Formula & Symmetry & Case & Functional & Remark & Result \\
\hline
ordered Ba$_{0.5}$Sr$_{0.5}$ZrPt & P-3m1 & - & ML-DFT-r2SCAN & - & T$_{Debye}$ 180 K \\
Si-C-N-H glass (18 at.% C, 17 at.% N and 12 at.% H, balance Si, mass density 2.488 g cm⁻³) & - & - & ML-r2SCAN with HSE06's shift & a learned potential made the glass; this method failed a lab check & n (λ = 633 nm) 2.9 \\
USiTe & I4/mmm & - & ML-DFT-r2SCAN & - & estimated band gap with SOC 0.0 eV \\
lithium strontium germanate (Li$_2$SrGeO$_4$) & I-42m & (110) slab & ML-DFT-r2SCAN & - & estimated surface band gap 4.3 eV \\